A fitted model's guesses for possibly hypothetical materials (not first-principles results):

CaCu2Al6 (space group P4/mmm) by ML-r2SCAN meta-GGA -> elastic shear modulus 47 GPa
Y2Ni2CdN2 (space group Cmce) by ML-r2SCAN meta-GGA -> estimated bandgap 0.0 eV
P6222 TaGe2 (10-11)/P212121 ZnO2H2 (010) contact by ML-r2SCAN+rVV10 with HSE06 band edges (remark: this method failed a lab check) -> n-type barrier height 1.3 eV
SrCaMgZnO4 (space group Cc) by ML-r2SCAN meta-GGA -> electron effective mass 0.4 m₀